## SrNi2Ir [R-3m], (01-18) surface
an ML model of the study of adsorption in HSE06+D4 (starting from r2SCAN's structures) results
H adsorption energy (HSE06+D4): -1.0 eV

## SmMgGe (001) [P4/nmm, tetragonal]
ML-DFT-r2SCAN results
r²SCAN adsorption energy of C: 3.0 eV

## NbRh2Si (131) [Cmcm, orthorhombic]
an ML model of the study of adsorption in HSE06+D4 (starting from r2SCAN's structures) results
H adsorption energy (HSE06+D4): -1.0 eV

## La3MgGa2 (01-11) [P-3m1, trigonal]
ML-RPBE results
RPBE-calculated oxygen adsorption energy ΔE_O*: -2.6 eV

## AuZn2Sn (11-2) [Cm, monoclinic]
ML-RPBE results
RPBE-calculated hydrogen adsorption energy ΔE_H*: 0.3 eV

## Hf2NbC (10-11) [R-3m, rhombohedral]
ML-RPBE results
RPBE-calculated nitrogen adsorption energy ΔE_N*: -2.6 eV

## BaYB3O7 [P4322], (110) surface
an ML model of the study of adsorption in HSE06+D4 (starting from r2SCAN's structures) results
H adsorption energy (HSE06+D4): 1.2 eV

## FeRhIr4 (102) [Pmmm, orthorhombic]
ML-RPBE results
RPBE-calculated carbon adsorption energy ΔE_C*: 1.3 eV

## NiP8Os2Pt (21-30) [P-62m, hexagonal]
ML-DFT-r2SCAN results
r2SCAN-calculated adsorption energy E_ads for OH: -0.7 eV

## La2Pt8B (120) [Amm2, orthorhombic]
ML-DFT-r2SCAN results
r²SCAN adsorption energy of S: -2.4 eV

## NiZn3 (11-20) [P63cm, hexagonal]
ML-RPBE results
RPBE-calculated hydrogen adsorption energy ΔE_H*: -0.1 eV

## Ca3Nb5Ge8Ru4 (120) [P2, monoclinic]
an ML model of the study of adsorption in HSE06+D4 (starting from r2SCAN+rVV10's structures) results
C adsorption energy (HSE06+D4): 1.8 eV

## Y6CrGe [P4/mmm], (112) surface
ML-RPBE results
RPBE-calculated nitrogen adsorption energy ΔE_N*: -2.6 eV

## Ga4B12Pt15Se (100) [I-43m, cubic]
ML-RPBE results
RPBE-calculated nitrogen adsorption energy ΔE_N*: 0.4 eV

## Ba3Pd2 (20-21) [P63/mmc, hexagonal]
ML-DFT-r2SCAN results
r2SCAN-calculated adsorption energy E_ads for CH3: 0.3 eV

## SrCd(O2)2 (110) [P-1, triclinic]
an ML model of the study of adsorption in HSE06+D4 (starting from r2SCAN's structures) results
F adsorption energy (HSE06+D4): 0.6 eV

## Hf6TaB2C12 (01-15) [R3m, rhombohedral]
ML-RPBE results
RPBE-calculated hydrogen adsorption energy ΔE_H*: -0.7 eV

## MnCoSi2 [P4/mmm], (100) surface
ML-RPBE results
RPBE-calculated sulfur adsorption energy ΔE_S*: -1.2 eV

## Ti2V3C4 (31-2) [C2/m, monoclinic]
ML-RPBE results
RPBE-calculated oxygen adsorption energy ΔE_O*: -1.6 eV

## TiAl2 (001) [C2/m, monoclinic]
an ML model of the study of adsorption in HSE06 (starting from r2SCAN's structures) results
hybrid-DFT (HSE06) adsorption energy for *N: -1.5 eV

## Y7Ge [P63/mmc], (10-11) surface
ML-RPBE results
RPBE-calculated hydrogen adsorption energy ΔE_H*: -1.0 eV

## KV3O7 (010) [C2/m, monoclinic]
an ML model of the study of adsorption in HSE06 (starting from r2SCAN's structures) results
E_ads of OH (HSE06): 0.4 eV

## In13Sn3 (031) [Amm2, orthorhombic]
ML-DFT-r2SCAN results
r²SCAN adsorption energy of H: 0.4 eV

## LaPd2Ga (201) [Pnma, orthorhombic]
ML-RPBE results
RPBE-calculated hydrogen adsorption energy ΔE_H*: -0.4 eV